Values estimated by a neural network for known or invented materials (not simulated directly):

When the Ca-Pd-Tl compound CaPdTl in P-6m2, no. 187 is calculated with ML-r2SCAN+rVV10, the incompressibility is 59 GPa.
We ran ML-r2SCAN with HSE06 band edges on a H interstitial in indium vanadate in P2/c, no. 13 (at the defect's most favorable μ limit) (remark: further charges may be stable) and found that its defect formation energy at mid-gap is -0.49 eV.
When the YAl0.25In0.75O3/La0.5Bi0.5Al0.25Sc0.75O3 heterojunction, strained to SrTiO3 (001) is calculated with an ML model of a dielectric-dependent hybrid+SOC (remark: this method failed a lab check), the valence band offset (YAl0.25In0.75O3 relative to La0.5Bi0.5Al0.25Sc0.75O3) is -0.67 eV.
We ran ML-r²SCAN on the (Ni_Ga + Ga_Ni) defect complex in Sc-Ni-Ga compound Sc3NiGa3 in Pnma, no. 62 (charge: 0) and found that its formation energy of a close antisite pair is 0.78 eV.